Neural-network predictions for real and hypothetical materials (not calculations).

rhombohedral Rh2(SO4)3 (rhodium(III) sulfate) (R-3)
functional: ML-r²SCAN+rVV10
effective mass of a hole (m*_h): 11 mₑ

BeS2 (Pa-3)
functional: ML-DFT-r2SCAN
effective mass of a hole (m*_h): 0.6 mₑ

Al2Se5 (C2/m)
functional: ML-r²SCAN+rVV10
effective mass of a hole (m*_h): 0.8 mₑ

tetragonal Rb2SiH5F (I4mm)
functional: ML-DFT-r2SCAN
effective mass of a hole (m*_h): 1.5 mₑ

orthorhombic In3Si3SbP4Se6 (Pnma), carriers: holes
functional: ML-HSE06 with spin-orbit coupling where it matters, averaged at 300 K, over all directions
average hole effective mass (HSE06): 1.1 mₑ

monoclinic Fr6Be9Po3Te8S (P2_1/c)
functional: ML-r²SCAN+rVV10
effective mass of a hole (m*_h): 0.9 mₑ

tetragonal Sr4SbTe2Br (I4/mmm)
functional: ML-r²SCAN+rVV10
effective mass of a hole (m*_h): 0.5 mₑ

tetragonal RaFe2BO5 (P4/nmm)
functional: ML-r²SCAN+U
effective mass of a hole (m*_h): 8 mₑ

orthorhombic Ca2ZnMoN4 (Pmn2_1)
functional: ML-DFT-r2SCAN
effective mass of a hole (m*_h): 2.5 mₑ

monoclinic CaTaInPdF12 (P2/c)
functional: ML-DFT-r2SCAN
effective mass of a hole (m*_h): 28 mₑ

rhombohedral KTlO2 (R-3m)
functional: ML-DFT-r2SCAN
effective mass of a hole (m*_h): 2.4 mₑ

triclinic Al2Ga3Fe2BN8 (P-1)
functional: ML-DFT-r2SCAN
effective mass of a hole (m*_h): 3.2 mₑ

orthorhombic MgZnMn2Te4 (C222_1)
functional: ML-HSE06 with spin-orbit coupling where it matters, averaged at 300 K, over all directions
average hole effective mass (HSE06): 0.9 mₑ

rhombohedral Rb4NdDy3Te8 (R-3m)
functional: ML-r²SCAN+rVV10
effective mass of a hole (m*_h): 0.5 mₑ

monoclinic Ba2ZnSO6 (C2/m)
functional: ML-r²SCAN, without spin-orbit coupling, averaged at 300 K, over all directions
direction-averaged hole mass: 2.2 mₑ

tetragonal CsCd2AsTe (P4/mmm)
functional: ML-r²SCAN+rVV10
effective mass of a hole (m*_h): 0.5 mₑ